Estimates for ideal, clean interfaces

- CsCl-type TbZn (100) on hexagonal Co (10-11): estimated r2SCAN+rVV10 work of separation 3.73 J/m²
- Pnma La2TiO5(100) on Pnma Sb2Se3(100): estimated r2SCAN+rVV10 work of separation 0.78 J/m²
- cubic Cu3Au (100) on tetragonal MnGa (001): estimated r2SCAN+rVV10 work of separation 3.25 J/m²
- oP10-CrB4 (101) on tetragonal BiOI (001): estimated r2SCAN+rVV10 (remark: this method failed a lab check: work of separation) work of separation 0.62 J/m²
- fluorite-type DyH2 (110) on hexagonal Tb (0001): estimated r2SCAN+rVV10 work of separation 1.74 J/m²
- NaCl-type ThSe (100) on tetragonal TiAl (001): estimated r2SCAN+rVV10 work of separation 2.29 J/m²
- monoclinic Ni3Sn4 (001) on cubic NbRuSb (100): estimated r2SCAN+rVV10 (remark: this method failed a lab check: work of separation) work of separation 2.31 J/m²
- NaCl-type HoAs (100) on cubic TiN (100): estimated r2SCAN+rVV10 work of separation 1.26 J/m²
- Pmmn Ag3Sn(100) on Pm-3m LaZn(110): estimated r2SCAN+rVV10 work of separation 1.93 J/m²
- R-3m NaTmS2(10-14) on Pm-3m SrTiO3(110): estimated r2SCAN+rVV10 work of separation 0.86 J/m²
- P-3m1 Zr5Te6(11-20) on Pm-3m BaNbO3(110): estimated r2SCAN+rVV10 work of separation 1.39 J/m²
- tetragonal Ta2Ni (211) on bcc Cs (100): estimated r2SCAN+rVV10 work of separation 1.03 J/m²
- rhombohedral Y2C (10-14) on orthorhombic Sr3GeO (010): estimated r2SCAN+rVV10 (remark: this method failed a lab check: work of separation) work of separation 1.26 J/m²
- α-W (111) on monoclinic ZrSe3 (101): estimated r2SCAN+rVV10 (remark: this method failed a lab check: work of separation) work of separation 2.65 J/m²
- P63/mmc Al5C3N(0001) on F-43m GaSb(111)B: estimated r2SCAN+rVV10 work of separation 0.62 J/m²
- marcasite-type CuSe2 (010) on fcc Pt (100): estimated r2SCAN+rVV10 work of separation 2.16 J/m²
- tetragonal NbP (001) on L12 VIr3 (100): estimated r2SCAN+rVV10 work of separation 5.17 J/m²
- fcc Pb (100) on tetragonal Nb3Si2 (111): estimated r2SCAN+rVV10 work of separation 2.19 J/m²
- fcc Co (110) on rock-salt HgPo (100): estimated r2SCAN+rVV10 work of separation 2.63 J/m²
- hexagonal AlB2 (10-12) on cubic HfPdSn (110): estimated r2SCAN+rVV10 (remark: this method failed a lab check: work of separation) work of separation 2.78 J/m²
- Sr (111)/Nb2O5 (111) interface: estimated r2SCAN+rVV10 (remark: this method failed a lab check: a work of adhesion's change between two substrates) work of separation 1.86 J/m²
- Pmmn RuB2(100) on Pm-3m LaZn(111): estimated r2SCAN+rVV10 work of separation 3.13 J/m²
- Cmcm VB(010) on P4/mmm MnIr(110): estimated r2SCAN+rVV10 work of separation 5.34 J/m²
- Fm-3m Pt(111) on P63/mmc Ho(10-11): estimated r2SCAN+rVV10 work of separation 5 J/m²
- Pca21 HfO2(100) on P21/m HfSe3(10-1): estimated r2SCAN+rVV10 work of separation 0.71 J/m²
- cubic V3Si (111) on antifluorite Ir2P (111): estimated r2SCAN+rVV10 work of separation 5.54 J/m²
- cubic MgPd (100) on chalcopyrite CuBS2 (101): estimated r2SCAN+rVV10 (remark: this method failed a lab check: work of separation) work of separation 1.78 J/m²
- CaCu5-type YCo5 (10-10) on cubic TiIr3 (100): estimated r2SCAN+rVV10 work of separation 5.07 J/m²
- rutile RuO2 (110) on zircon-type HfSiO4 (100): estimated r2SCAN+rVV10 (remark: this method failed a lab check: work of separation) work of separation 0.87 J/m²
- bcc Mo (110) on rhombohedral CuGaO2 (11-20): estimated r2SCAN+rVV10 (remark: this method failed a lab check: work of separation) work of separation 2.18 J/m²
- L12 VRh3 (100) on cubic CoCr2O4 (100): estimated r2SCAN+rVV10 (remark: this method failed a lab check: work of separation) work of separation 3.49 J/m²
- rhombohedral Ni3S2 (10-11) on cubic KZnF3 (100): estimated r2SCAN+rVV10 (remark: this method failed a lab check: work of separation) work of separation 0.73 J/m²